Machine-learning estimates, not calculations

ML-estimated r2SCAN+rVV10 gives PdSi(111) on top of PtSe2(0001) an interfacial work of separation of 0.9 J/m2. ML-estimated r2SCAN+rVV10 predicts that MgI2(0001) on top of AlN(0001)A has an interfacial work of separation of 0.3 J/m2. ML-estimated r2SCAN+rVV10 gives tetragonal HfO2(100) on top of LuNiSb(110) an interfacial work of separation of 2.1 J/m2. ML-estimated r2SCAN+rVV10 predicts that Pa-3 PdSb2(111) on P6/mmm FeSn(10-10) has an interfacial work of separation of 1.8 J/m2. ML-estimated r2SCAN+rVV10 predicts that hexagonal GaN(10-10) on top of RbLaO2(10-14) has an interfacial work of separation of 1 J/m2. ML-estimated r2SCAN+rVV10 gives P63/mmc MoSe2(0001) on Pmmn CrSBr(001) an interfacial work of separation of 0.2 J/m2. ML-estimated r2SCAN+rVV10 predicts that BaPbO3(110) on top of LaYO3(110) has an interfacial work of separation of 2.7 J/m2. ML-estimated r2SCAN+rVV10 predicts that Bi12SiO20(110) on top of RbI(110) has an interfacial work of separation of 0.6 J/m2. ML-estimated r2SCAN+rVV10 predicts that Cmc21 Sr2Nb2O7(010) on Pn-3m Ag2O(110) has an interfacial work of separation of 1 J/m2. ML-estimated r2SCAN+rVV10 predicts that BaO2(110) on top of La2O2Se(0001) has an interfacial work of separation of 0.7 J/m2. ML-estimated r2SCAN+rVV10 gives Al(110) on top of MoN(11-20) an interfacial work of separation of 3.3 J/m2. ML-estimated r2SCAN+rVV10 gives Fm-3m Pt(100) on P-3m1 HfTe2(0001) an interfacial work of separation of 1.5 J/m2.